Machine-learning estimates, not calculations

Cr<sub>5</sub>B<sub>3</sub>(112) (I4/mcm) on FeNi(001) (P4/mmm) | ML-r2SCAN+rVV10 | work of interfacial separation 5.33 J m⁻²